Estimates from a network trained on simulations for materials that may not exist.

When a-SiAlOxNy (Si:Al = 66:34, O:N = 67:33) is calculated with ML-hybrid DFT (HSE06) (remark: a learned potential made the glass), the predicted E_gap (incl. tail states) is 4.6 eV.
We ran ML-hybrid DFT (HSE06) on amorphous As14Ga13Se73 (remark: a learned potential made the glass) and found that its predicted band gap excluding tail states is 1.9 eV.
We ran ML-hybrid DFT (HSE06) on a-SiAlOxNy (Si:Al = 74:26, O:N = 61:39) (remark: a learned potential made the glass) and found that its predicted E_gap (incl. tail states) is 4.6 eV.
We ran ML-r2SCAN+D3 on amorphous As24Ge13Sb8S55 (remark: a learned potential made the glass) and found that its predicted band gap excluding tail states is 2.0 eV.
When a-La0.44Mg0.36Ti0.1Si0.1O1.42 is calculated with ML-hybrid DFT (HSE06) (remark: a learned potential made the glass), the predicted E_gap (incl. tail states) is 4.9 eV.
We ran ML-hybrid DFT (HSE06) on a-SiTaSrOxNy (Si:Ta:Sr = 53:26:21, O:N = 93:7) (remark: a learned potential made the glass) and found that its predicted E_gap (incl. tail states) is 4.5 eV.
We ran ML-DFT (r2SCAN) on a-SiLaScOxNy (Si:La:Sc = 43:42:15, O:N = 69:31) (remark: a learned potential made the glass) and found that its predicted E_gap (incl. tail states) is 3.1 eV.
When glassy 80.4SiO2·8.7La2O3·10.9MgO is calculated with ML-hybrid DFT (HSE06) (remark: a learned potential made the glass), the predicted E_gap (incl. tail states) is 5.7 eV.
We ran ML-DFT (r2SCAN) on amorphous Al52Si28Ta20 oxide (remark: a learned potential made the glass) and found that its predicted E_gap (incl. tail states) is 3.9 eV.
We ran ML-DFT (r2SCAN) on amorphous Si76Sc17Ti7 oxide (remark: a learned potential made the glass) and found that its predicted E_gap (incl. tail states) is 3.6 eV.
We ran ML-hybrid DFT (HSE06) on a-La0.35Si0.34Mg0.31O1.515 (remark: a learned potential made the glass) and found that its predicted E_gap (incl. tail states) is 5.5 eV.
When amorphous Te49Mg43Ti8 oxide is calculated with ML-DFT (r2SCAN) (remark: a learned potential made the glass), the predicted E_gap (incl. tail states) is 2.7 eV.